Read every value below as a machine-learned estimate of what the stated method would give, not as a calculation or measurement. Some random noise has been added.

According to ML-predicted HSE06, the defect-pair binding energy (all species neutral, positive for attraction) for the first-neighbour pair formed by substitutional Mg on the Y site and Pd substituting for Y in bixbyite Y2O3 equals about 0.51 eV.
The table lists the ML-predicted HSE06 binding energy (energy released when two neutral defects form a neutral pair) for a complex of one Hf atom in an interstitial position and H occupying one Se site at nearest-neighbour separation in WSe2 (P63/mmc) as 2.40 eV.
At the ML-predicted HSE06 level, the binding energy (energy released when two neutral defects form a neutral pair) for rutile TiO2 with C on the O sublattice sitting right next to the Fe-on-Ti substitution is 2.0 eV.
System: W at an interstitial site adjacent to O occupying one P site in InP; functional: ML-predicted HSE06; pair binding energy (energy of the isolated neutral defects minus that of the neutral pair): 1.4 eV.
Density functional theory with ML-predicted HSE06 puts the pair binding energy (energy of the isolated neutral defects minus that of the neutral pair) for bixbyite Sc2O3 containing vanadium substituting for Sc and a single Cl interstitial as nearest neighbours at about 5.1 eV.
Here the complex binding energy (sum of the two neutral formation energies minus that of the neutral pair) for a complex of the Fe interstitial and an extra Al atom between lattice sites at nearest-neighbour separation in hafnon, HfSiO4 is given by ML-predicted HSE06 as -0.3 eV.
If you need the complex binding energy (sum of the two neutral formation energies minus that of the neutral pair) for Te occupying one O site with one Br atom in place of a host O atom as its nearest neighbour in rutile TiO2, ML-predicted HSE06 gives 0.0 eV.
The ML-predicted HSE06 value of the pair binding energy (energy of the isolated neutral defects minus that of the neutral pair) for one Mo atom in an interstitial position with a single La vacancy as its nearest neighbour in La2O3 (P-3m1) is 7.2 eV.
